Machine-learning estimates for materials that may not exist (not first-principles results):

At the ML-r²SCAN+rVV10 level, Ba2Hf2Si3O12 (space group P212121) shows a shear modulus of 54 GPa.
According to ML-r²SCAN+rVV10, a neutral Nd vacancy (V_Nd) in BNd₂O (space group C2/m) (Nd-rich growth conditions) has a formation energy of 2.70 eV.
According to ML-r²SCAN+rVV10 with HSE06 band edges, a film of La₂O₂S (011̄1) on NdNbO₄ (010) (remark: 4f levels left out) has a valence offset (film less substrate) of 1.80 eV.
According to ML-r2SCAN meta-GGA, the ErSb/Si (001) metal-semiconductor junction has an interface energy of 1.07 J/m².
At the ML-RPBE level, a (101̄2) slab of CoS₆Ta₃ (space group P6₃22) shows an adsorption energy of N by RPBE of -0.24 eV.
At the ML-r2SCAN meta-GGA level, Ca₁₁Cu₂O₁₃ (space group C2/m) (T = 300 K) shows an isotopically pure lattice thermal conductivity of 5.8 W/(m K).
According to ML-HSE06 hybrid DFT, a (0001) slab of Ca₂O₈SrV₂ (space group R3̄) (from the bulk band edges) has an ionization energy of 6.17 eV.
At the ML-r²SCAN+rVV10 level, hexagonal BN (0001) deposited on KErTe₂ (0001) (remark: this method failed a lab check) shows a work of separation of 0.20 J/m².
At the ML-r²SCAN+U+rVV10 level, BaCeCl₅ (space group C2/c) shows a hole mass of 42 m_e.
At the ML-r²SCAN+rVV10 with HSE06 band edges level, F-43m ZnSe(110) on Fm-3m CaF2(110), fit 2 shows a valence offset (film less substrate) of 4.69 eV.
According to ML-r²SCAN+rVV10, O₆PbSi₂ (space group P3̄1m) has an electron effective mass of 0.33 electron masses.
According to ML-r2SCAN meta-GGA, CoHf₆Ru₁₀Ti₆Zr (space group Immm) has a bulk modulus of 202 GPa.
At the ML-HSE06 hybrid DFT level, the (001) surface of La2Pr2Bi2BrClO8 (space group P4/mmm) (from the bulk band edges) (remark: 4f levels left out) shows an ionization energy of 7.10 eV.
According to ML-r²SCAN+rVV10, Na (110) deposited on Hf₅Si₃ (101̄1) (remark: this method failed a lab check) has a work of separation of 1.24 J/m².
According to ML-r²SCAN with HSE06 band edges, the Pt₂Ga₃/CdTe (001) metal-semiconductor junction (remark: this method failed a lab check) has an electron barrier of 0.37 eV.
At the ML-HSE06 with spin–orbit coupling level, the junction between InₓAl₁₋ₓP (x = 0.0625) and InAs, strained to GaP (001) (remark: this method failed a lab check) shows a hole barrier from the first layer into the second of -1.47 eV.
At the ML-r2SCAN meta-GGA level, BiCa₂O₆Sb (space group R3̄) shows a bulk modulus of 134 GPa.
At the ML-r2SCAN meta-GGA level, a (021) slab of Ba₂Cu₂Si (space group C2/c) shows a work function of 2.32 eV.
According to ML-HSE06 hybrid DFT, BiP2H9C10IO (space group P-1) has an estimated band gap of 2.98 eV.
At the ML-HSE06 with spin–orbit coupling level, the junction between AlₓGa₁₋ₓAs (x = 0.1875) and Al₀.₁₈₇₅Ga₀.₈₁₂₅As₀.₁₂₅Sb₀.₈₇₅, strained to Hg₀.₆₂₅Cd₀.₃₇₅S (001) (remark: this method failed a lab check) shows an electron barrier from the first layer into the second of 0.55 eV.
According to ML-r²SCAN+rVV10, YMg (110) deposited on Ca₃BiN (110) (remark: this method failed a lab check) has a work of separation of 0.95 J/m².
According to ML-r2SCAN meta-GGA, Gd6CoCuRu4 (space group P2/m) has a plasma frequency of 3.27 eV.
At the ML-optB86b-vdW level, F₅ORb₂V (space group I4mm) shows a formation energy of -2.93 eV per atom.
At the ML-r²SCAN with HSE06 band edges level, O-site N (N_O) in O₂Ti (space group I4₁/amd) (in the growth limit that most favours this defect) (remark: further charges may be stable) shows a formation energy with Fermi level in mid gap of 2.25 eV.
At the ML model of a learned potential level, amorphous As41Si12Se32Te15 shows a density of 4.16 g/cm³.
At the ML-r2SCAN meta-GGA level, a (100) slab of Fe₅Hf₆Ni (space group Immm) shows a work function of 4.34 eV.
At the ML-HSE06 with spin–orbit coupling level, InP0.625Sb0.375/In0.8125Ga0.1875Sb on In0.25Al0.75Sb(001) (remark: this method failed a lab check) shows an electron barrier from the first layer into the second of 0.27 eV.
According to ML-r²SCAN+rVV10, CuAl (001) deposited on Co₂MnGa (110), fit 3 (remark: this method failed a lab check) has a work of separation of 3.48 J/m².
According to ML-r²SCAN, from the Fermi surface, CoGa₃Mo₂ (space group P6₃/mmc) has a mean plasma frequency of 2.67 eV.
At the ML-r2SCAN meta-GGA level, a (110) slab of BiNdO₉W₂ (space group Pbcn) (from the bulk band edges) (remark: 4f levels left out) shows an ionization energy of 7.26 eV.
According to ML-r²SCAN+rVV10, melt-quenched amorphous Si₀.₇₈Al₀.₁₄B₀.₀₈O₀.₅₅N₀.₈₉ (remark: a learned potential made the glass) has a formation energy of -1.71 eV/atom.
According to ML-HSE06 with spin–orbit coupling, the junction between AlAs₁₋ₓSbₓ (x = 0.5625) and AlAs, strained to InP (001) (remark: this method failed a lab check) has an electron barrier from the first layer into the second of -0.31 eV.